Surrogate-model predictions

We ran surrogate r2SCAN on diffusion of the Cd_Al-V_Al complex in θ-Al2O3 (C2/m) (-4 charge state) and found that its migration barrier is 2.38 eV.
We ran estimated HSE06 on N on Si's site next to interstitial Mn in diamond cubic Si (Fd-3m) and found that its binding energy E_b (energy released on pairing) for N_Si (q = 0) + Mn_i (q = +1) ⇌ (N_Si–Mn_i) (q = +1) is 1.86 eV.